Predictions of a model fitted to DFT for possibly hypothetical materials.

With ML-r2SCAN with hybrid band edges, we obtain for the a-HfZnO3–InAs interface (remark: a learned potential made the glass; this method failed a lab check) a conduction band lineup (HfZnO3 measured from InAs) of 2.53 eV. Calculations on the a-Sn0.6Hf0.4O2–GaN interface with ML-r2SCAN with hybrid band edges (remark: a learned potential made the glass; this method failed a lab check) yield a conduction band lineup (Sn0.6Hf0.4O2 measured from GaN) of -0.27 eV. Calculations on the a-Ba2Ho2O5–GaN interface with ML-r2SCAN with hybrid band edges (remark: a learned potential made the glass; this method failed a lab check; 4f levels left out) yield a conduction band lineup (Ba2Ho2O5 measured from GaN) of 1.22 eV. With ML-r2SCAN with hybrid band edges, we obtain for the a-Sr0.7In0.3O1.15–4H-SiC interface (remark: a learned potential made the glass; this method failed a lab check) a conduction band lineup (Sr0.7In0.3O1.15 measured from 4H-SiC) of -1.24 eV. Calculations on amorphous Si0.8Sc0.2O1.9 on GaAs with ML-r2SCAN with hybrid band edges (remark: a learned potential made the glass; this method failed a lab check) yield a conduction band lineup (Si0.8Sc0.2O1.9 measured from GaAs) of 3.57 eV. Calculations on amorphous Ti0.9Al0.1O1.95 on monolayer MoS2 with ML-r2SCAN with hybrid band edges (remark: a learned potential made the glass; this method failed a lab check) yield a conduction band lineup (Ti0.9Al0.1O1.95 measured from MoS2) of 0.49 eV. Calculations on the a-Er2Mg2O5–AlGaAs2 interface with ML-r2SCAN with hybrid band edges (remark: a learned potential made the glass; this method failed a lab check; 4f levels left out) yield a conduction band lineup (Er2Mg2O5 measured from AlGaAs2) of 1.03 eV. With ML-r2SCAN with hybrid band edges, we obtain for the a-Sn0.7Sc0.3O1.13N0.48–InGaP2 interface (remark: a learned potential made the glass; this method failed a lab check) a conduction band lineup (Sn0.7Sc0.3O1.13N0.48 measured from InGaP2) of -0.39 eV. Calculations on the a-Nd0.9P0.1O1.6–InGaAs2 interface with ML-r2SCAN with hybrid band edges, after melting in r2SCAN (remark: this method failed a lab check; 4f levels left out) yield a conduction band lineup (Nd0.9P0.1O1.6 measured from InGaAs2) of 2.85 eV. Calculations on amorphous La0.7Dy0.3O1.29N0.14 on GaN with ML-r2SCAN with hybrid band edges (remark: a learned potential made the glass; this method failed a lab check; 4f levels left out) yield a conduction band lineup (La0.7Dy0.3O1.29N0.14 measured from GaN) of 1.23 eV. With ML-r2SCAN with hybrid band edges, we obtain for the a-La0.5Sm0.5O1.09N0.27–InAs interface (remark: a learned potential made the glass; this method failed a lab check; 4f levels left out) a conduction band lineup (La0.5Sm0.5O1.09N0.27 measured from InAs) of 2.43 eV. With ML-r2SCAN with hybrid band edges, we obtain for the a-Al0.5P0.5S1.71N0.19–4H-SiC interface (remark: a learned potential made the glass; this method failed a lab check) a conduction band lineup (Al0.5P0.5S1.71N0.19 measured from 4H-SiC) of 1.57 eV.